All values below are estimates from a machine-learned model of what the named method would give, not calculations or measurements. Some random noise has been added.

The entry for one Ag atom in an interstitial position at the junction of LaSn3 and Si(110) (remark: an idealized interface) records the ML-estimated r2SCAN minimum segregation energy (interface minus semiconductor interior, at the most favourable site) as -3.2 eV.
As for a single N interstitial at the Si(001) face beneath a layer of amorphous Al0.6Nd0.4O1.5 (remark: an idealized interface; a learned potential made the glass), the minimum segregation energy (interface minus semiconductor interior, at the most favourable site) with ML-estimated r2SCAN comes out at about -1.8 eV.
We report the ML-estimated r2SCAN interfacial dopant segregation energy for Se substituting for Si at an interface site in the LaGe (relaxed from COD 7222537)/SiGe(001) stack (remark: an idealized interface) as -1.7 eV.
For one Zn atom in place of a host Ge atom at the interface that Ge(111) forms with Sc (hcp) (remark: an idealized interface), ML-estimated r2SCAN gives the segregation energy (minimum dopant energy over interface sites minus its energy within the semiconductor) as -0.7 eV.
ML-estimated r2SCAN puts the minimum segregation energy (interface minus semiconductor interior, at the most favourable site) for the Er5Si3/Ge(001) heterointerface hosting the Hf_i defect (remark: an idealized interface) at -3.04 eV.
Density functional theory with ML-estimated r2SCAN puts the dopant segregation energy (best interface site relative to the semiconductor interior, negative if the interface is preferred) for one Be atom in place of a host Si atom at an interface site in the Ga/Si(001) stack (remark: an idealized interface) at -0.82 eV.
Evaluating the interface segregation energy (referenced to the dopant inside the semiconductor, negative if the best interface site attracts it) for a single Cu interstitial at an interface site in the NbAl3 (D022)/Si(001) stack (remark: an idealized interface) with ML-estimated r2SCAN gives -0.8 eV.
Density functional theory with ML-estimated r2SCAN puts the segregation energy (dopant energy at the best interface site minus that inside the semiconductor) for Au at an interstitial site at the boundary between Si(110) and a film of Pt (fcc) (remark: an idealized interface) at -3.1 eV.
With ML-estimated r2SCAN, the bulk-to-interface segregation energy for interstitial S at the plane of contact between Pd3Sn (relaxed from COD 9004160) and SiGe(110) (remark: an idealized interface) is -3.4 eV.
ML-estimated r2SCAN | one vanadium atom in an interstitial position at the boundary between Si(111) and a film of ZrAs (relaxed from COD 9008970) (remark: an idealized interface) | bulk-to-interface segregation energy | -0.9 eV
For the NiGe/Si(110) heterointerface hosting vanadium at an interstitial site (remark: an idealized interface), we find the ML-estimated r2SCAN segregation energy (minimum dopant energy over interface sites minus its energy within the semiconductor) to be -2.29 eV.
Density functional theory with ML-estimated r2SCAN puts the segregation energy (best interface site versus semiconductor bulk, negative values favour pile-up) for substitutional In where Mo meets Si(111) (remark: an idealized interface) at about -1.0 eV.
